Estimates for ideal, clean interfaces

## rhombohedral germanium telluride (11-20) covered by cubic cobalt aluminide (111)
surrogate r2SCAN+rVV10 results
remark: this method failed a lab check: work of separation
W_sep: 3.1 J m⁻²

## interface between palladium(001) and beryllium oxide (10−10)
surrogate r2SCAN+rVV10 results
remark: this method failed a lab check: a work of adhesion's change between two substrates
W_sep: 0.9 J m⁻²